# Approximate values from a learned model for possibly hypothetical materials (not calculations)

ML-r²SCAN+D3 run on arsenic-antimony-selenium glass (29 at.% As, 19 at.% Sb and 52 at.% Se) (remark: a learned potential made the glass) finished: energy of formation (E_form) = -0.07 eV atom⁻¹
ML-r²SCAN run on Mg16Sc2FePd in R-3m finished: predicted bandgap = 0.00 eV
ML-HSE06 run on TiSnO4 in I41md, In on Ti's site (remark: further charges may be stable) finished: (-1/0) defect level above the top of the valence band = 0.29 eV
ML-r²SCAN run on hexagonal Cs2Mo3O9(SeO3) in P63 finished: ε(0) = 11.7
ML-r²SCAN run on Zr6MnSe2 in P-62m finished: electron-phonon resistivity at 300 K = 92 uOhm cm
ML-r²SCAN+rVV10 run on KAs2 in Fd-3m, (100) surface finished: specific surface energy = 0.29 J m⁻²
ML-r²SCAN with HSE06's shift run on amorphous Si50Mo37Ti13 oxide (remark: a learned potential made the glass; this method failed a lab check) finished: predicted E_Tauc = 4.27 eV
ML-r²SCAN run on triclinic CuN2Al9 in P-1 finished: predicted bandgap = 0.00 eV
ML-r²SCAN+rVV10 run on Fm-3m Au(100) on Fm-3m Cu(110), fit 4 (remark: this method failed a lab check) finished: work of interfacial separation = 2.95 J m⁻²
ML-r²SCAN run on cubic MgLu2O4 in Fd-3m finished: electron effective mass m* = 0.42 m_e
ML-r²SCAN with HSE06 band edges run on tetragonal Zn2SnSiP4 in I-4, substitutional tantalum impurity at the tin site, in the growth limit that most favours this defect (remark: further charges may be stable) finished: formation energy (EF = Eg/2) = 2.11 eV
ML-HSE06 run on monoclinic sodium hexafluoroindate in P21/c, (0 0 1)-oriented surface, from the bulk band edges finished: VBM depth below vacuum = 9.22 eV